compound	space group	case	method	remark	result
tetragonal InCu2Pd9	No. 123	-	ML-r²SCAN	-	plasma frequency 5.01 eV
1L bismuth selenide in contact with nickel ditelluride	-	-	ML-r2SCAN+rVV10	-	unrelaxed work of separation 0.29 J/m²
NbPtMoO7	C2/m	(310) surface	ML-r2SCAN+D4	-	surface energy 0.77 J/m²
monoclinic MnCa3O5	No. 11	-	ML-r2SCAN+U	-	estimated band gap 2.00 eV
Ba3Lu2O6	I4/mmm	interstitial H	an ML model of the study of a defect (r2SCAN, against HSE06's band edges)	further charges may be stable	defect's formation energy in mid-gap, under the growth that favours it 0.48 eV
Sr3CuSb2O9	C2/m	-	ML-r2SCANh	-	static dielectric constant 18.3
cubic carbon(111) covered by zirconium(0001), fit 4	-	-	ML-r2SCAN+rVV10	this method failed a lab check	work of separation 6.67 J/m²
(001)-oriented tetragonal LaZnHgCuTe4 surface	No. 82	-	ML-r²SCAN	-	surface energy 0.28 J/m²